Rough figures, taken from calculations and perturbed at random

{"formula": "4H-SiC", "sg": "P63mc", "case": "B_Si-C_i pair", "xc": "approximate HSE06", "binding energy of the 0 complex [eV]": 3.08}
{"formula": "HfZrO4", "sg": "Pc", "case": "O monovacancy adjacent to one Ga atom in place of a host Hf atom, an ordered alloy", "xc": "approximate HSE06", "fixed-charge binding energy (q = +1) [eV]": 1.32}
{"formula": "diamond cubic Si", "sg": "Fd-3m", "case": "Ga_Si substitution paired with a C interstitial", "xc": "approximate HSE06", "complex binding energy, Ga_Si(-1) + C_i(+1) → Ga_Si–C_i(0) [eV]": 0.49}
{"formula": "monoclinic ZrO2", "case": "Sc on Zr's site next to Ta on Zr's site", "xc": "approximate HSE06", "binding energy of the complex formed via Sc_Zr(-1) + Ta_Zr(+1) → Sc_Zr–Ta_Zr(0) [eV]": 0.01}
{"formula": "zinc-blende ZnTe", "case": "nearest-neighbour pair of a vacancy left by a missing Zn atom and an empty Zn lattice site", "xc": "approximate HSE06", "remark": "v_Zn–v_Zn can rearrange into a lower defect", "binding energy of the complex formed via v_Zn(-1) + v_Zn(-1) → v_Zn–v_Zn(-2) [eV]": 0.47}
{"formula": "wurtzite GaN", "sg": "P63mc", "case": "Mn at a site normally held by Ga and Sc substituting for Ga side by side", "xc": "approximate HSE06", "binding energy (positive if they attract) (Mn_Ga(+2) + Sc_Ga(0) → Mn_Ga–Sc_Ga(+2)) [eV]": 0.02}
{"formula": "baddeleyite-type HfO2", "case": "Si occupying one Hf site as a nearest neighbour of the O vacancy", "xc": "approximate HSE06", "remark": "some electrons of Si_Hf–v_O(-4) may be the host's own; some electrons of Si_Hf(-2) may be the host's own", "binding energy (positive if they attract) (Si_Hf(-2) + v_O(-2) → Si_Hf–v_O(-4)) [eV]": 1.4}
{"formula": "α-quartz SiO2", "sg": "P3221", "case": "single Zr atom replacing Si with As at a site normally held by Si as its nearest neighbour", "xc": "approximate HSE06", "stabilization energy of the pair in As_Si(+1) + Zr_Si(0) → As_Si–Zr_Si(+1) [eV]": 0.22}